Interstitial Na in BiNaCs$_2$ (space group P6$_3$/mmc) was studied in ML-r2SCAN+rVV10 with HSE06 band edges (remark: further charges may be stable), where its transition level above valence band (+1/0) equals 0.6 eV.

Within ML-r2SCAN with HSE06 band edges, a N monovacancy in CaN$_2$ (calcium diazenide) (space group I4/mmm) (remark: further charges may be stable) is found to have a transition level above valence band (+1/0) of 1.3 eV.

Within ML-r2SCAN with HSE06 band edges, Hf on the Zn site in HfZnO$_3$ (space group P$\bar{3}$1m) (remark: further charges may be stable) is found to have a transition level above valence band (+1/0) of 4.6 eV.

Al on the Ba site in Al$_4$Ba$_8$SbAs$_3$S$_{18}$O$_6$ (space group P$\bar{1}$) was studied in ML-r2SCAN with HSE06 band edges (remark: further charges may be stable), where its transition level above valence band (+1/0) equals 1.7 eV.

A S substitutional on O in PdSeO$_4$ (palladium selenate) (space group C2/c) was studied in ML-HSE06 hybrid DFT (remark: further charges may be stable), where its transition level above valence band (+1/0) equals 0.4 eV.

A F substitutional on O in Sn$_4$MnTi$_3$Ac$_8$O$_{24}$ (space group P2$_1$) was studied in ML-HSE06 hybrid DFT (remark: further charges may be stable), where its transition level above valence band (+1/0) equals 1.7 eV.

Within ML-r2SCAN with HSE06 band edges, a F substitutional on O in InLa$_6$Na$_3$O$_{17}$ (space group Pm) (remark: further charges may be stable) is found to have a transition level above valence band (+1/0) of 1.5 eV.

Co on O's site in Gd3ONS2 (space group C2/m) was studied in ML-r2SCAN with HSE06 band edges (remark: further charges may be stable), where its transition level above valence band (+1/0) equals 1.6 eV.

A N substitutional on O in Zr$_3$HfO$_8$ (space group P1) was studied in ML-HSE06 hybrid DFT (remark: further charges may be stable), where its transition level above valence band (+1/0) equals 1.8 eV.

A Sr substitutional on Cu in MgCu$_2$SiSe$_2$S$_2$ (space group C2) was studied in ML-DD-RSH-CAM (remark: further charges may be stable), where its transition level above valence band (+1/0) equals 2.8 eV.

A Zr substitutional on La in CdLaNaF$_6$ (space group P3) was studied in ML-r2SCAN with HSE06 band edges (remark: further charges may be stable), where its transition level above valence band (+1/0) equals 6.3 eV.

In vacancy in Ag2In2SeS3 (space group C2) was studied in ML-HSE06 hybrid DFT (remark: further charges may be stable), where its transition level above valence band (+1/0) equals 0.5 eV.

Ti on F's site in Pb2TiF8 (space group C2/m) was studied in ML-HSE06 hybrid DFT (remark: further charges may be stable), where its transition level above valence band (+1/0) equals 3.6 eV.

Within ML-HSE06 hybrid DFT, an In substitutional on Cd in Cd$_3$MgS$_4$ (space group P$\bar{4}$3m) (remark: further charges may be stable) is found to have a transition level above valence band (+1/0) of 2.7 eV.

Ag on the Sc site in ScAgO$_2$ (space group R$\bar{3}$m) was studied in ML-DD-RSH-CAM (remark: further charges may be stable), where its transition level above valence band (+1/0) equals 0.4 eV.

A Sb substitutional on Sn in SnBeCu$_2$Se$_4$ (space group I$\bar{4}$) was studied in ML-HSE06 hybrid DFT (remark: further charges may be stable), where its transition level above valence band (+1/0) equals 0.6 eV.

Within ML-r2SCAN+rVV10 with HSE06 band edges, interstitial H in WSeO (space group P-6m2) (remark: further charges may be stable) is found to have a transition level above valence band (+1/0) of 1.2 eV.

Within ML-HSE06 hybrid DFT, Cu on the Cd site in HgCu$_4$Cd$_7$O$_{12}$ (space group P1) (remark: further charges may be stable) is found to have a transition level above valence band (+1/0) of 0.4 eV.

Hg on Ag's site in Ag14Hg2O9 (space group P-3) was studied in ML-r2SCAN with HSE06 band edges (remark: further charges may be stable), where its transition level above valence band (+1/0) equals 1.0 eV.

Interstitial Li in NbLi$_7$O$_6$ (space group R3) was studied in ML-DD-RSH-CAM (remark: further charges may be stable), where its transition level above valence band (+1/0) equals 5.9 eV.

An Ag substitutional on Ga in Ga$_2$O$_3$ (gallium(III) oxide) (space group C2/m) was studied in ML-HSE06 hybrid DFT (remark: further charges may be stable), where its transition level above valence band (+1/0) equals 0.9 eV.

A Hf substitutional on Sc in Sc$_2$Se$_3$ (scandium(III) selenide) (space group C2/m) was studied in ML-r2SCAN with HSE06 band edges (remark: further charges may be stable), where its transition level above valence band (+1/0) equals 1.4 eV.

A C monovacancy in Ca$_3$C$_3$Te (space group P$\bar{6}$m2) was studied in ML-DD-RSH-CAM (remark: further charges may be stable), where its transition level above valence band (+1/0) equals 0.9 eV.

Po on the Cs site in Cs$_2$PoO$_3$ (space group P321) was studied in ML-HSE06 hybrid DFT (remark: further charges may be stable), where its transition level above valence band (+1/0) equals 2.8 eV.

Within ML-HSE06 hybrid DFT, a Sc substitutional on Mg in MgAl$_2$S$_4$ (magnesium thioaluminate) (space group Pnma) (remark: further charges may be stable) is found to have a transition level above valence band (+1/0) of 3.2 eV.

La on Ba's site in Ba2MgGa2P4 (space group C2/m) was studied in ML-r2SCAN with HSE06 band edges (remark: further charges may be stable), where its transition level above valence band (+1/0) equals 0.9 eV.

A Br substitutional on S in BeRb$_2$SiS$_4$ (space group C2/c) was studied in ML-r2SCAN with HSE06 band edges (remark: further charges may be stable), where its transition level above valence band (+1/0) equals 2.6 eV.

Te on S's site in Cd4Te3S (space group Pmn21) was studied in ML-r2SCAN+rVV10 with HSE06 band edges (remark: further charges may be stable), where its transition level above valence band (+1/0) equals 0.0 eV.

Within ML-DD-RSH-CAM, a Br substitutional on S in GeAsS (space group Pnna) (remark: further charges may be stable) is found to have a transition level above valence band (+1/0) of 1.9 eV.

Within ML-PBE0, a Nb substitutional on Hf in HfO$_2$ (hafnia) (space group P2$_1$/c) (remark: further charges may be stable) is found to have a transition level above valence band (+1/0) of 3.9 eV.

A La substitutional on Ba in WBaTeO$_5$F$_2$ (space group P2$_1$/c) was studied in ML-HSE06 hybrid DFT (remark: further charges may be stable), where its transition level above valence band (+1/0) equals 3.5 eV.

Within ML-r2SCAN with HSE06 band edges, an As monovacancy in PrAsO$_4$ (praseodymium(III) arsenate) (space group I4$_1$/amd) (remark: further charges may be stable; 4f levels left out) is found to have a transition level above valence band (+1/0) of 2.9 eV.